Estimates, from a fitted model

Columns: ML-estimated band gap [eV]; ML-estimated melting temperature [K]
Zn0.99Cd0.01GeSb2 (I-42d), 0.52 770
Sb0.06Bi1.94WO10S2, 3.33 960
CuAl0.3Ga0.7Te2, 1.46 1100
Sb0.52Bi1.48Te4Pb, 0.21 870
GaMgPO5, 6.69 1600
Ga1.43Sb0.57Te0.3, 0.61 820
Hg2Cd2ZnTe5 (I-4m2), 0.73 1100
Cr3EuP9ClO28, 3.33 1300
TlGeSe2, 1.45 770
RbAg2Se2, 1.00 1000
ZnHfAlN3, 3.21 2000
Tl0.05Li0.95Cu3TiSe4, 1.83 1200
KNdS1.9Se0.1, 3.44 1800
Tl0.86In0.9Sn0.14Se2, 1.67 940
Ba3EuSe4Cl, 1.90 1700
In4SrSe7 (Pc), 2.05 1200